Estimated by a model fitted to DFT

rutile SnO2, molybdenum diffusing interstitially, +2 charge state by ML-predicted r2SCAN -> migration barrier 1.29 eV
orthorhombic Si2N2O, carbon diffusing interstitially, neutral by estimated HSE06 -> migration barrier 1.96 eV
Si, vacancy-assisted diffusion of substitutional arsenic on silicon sites, +1 charge state by ML-r2SCAN -> migration barrier 1.18 eV
orthorhombic YF3, germanium diffusing interstitially, +4 charge state by ML-predicted r2SCAN -> migration barrier 1.92 eV
bixbyite Y2O3, chlorine diffusing interstitially, +3 charge state by surrogate r2SCAN -> migration barrier 2.04 eV
ZnS [F-43m], Ta migration by the interstitial mechanism, zinc-blende, charge +2 by estimated r2SCAN -> migration barrier 1.22 eV
3C-SiC, vacancy-assisted diffusion of substitutional barium on carbon sites, -4 charge state by ML-estimated r2SCAN -> migration barrier 4.83 eV
AlAs, tungsten diffusing interstitially, neutral by ML-estimated HSE06 -> migration barrier 1.61 eV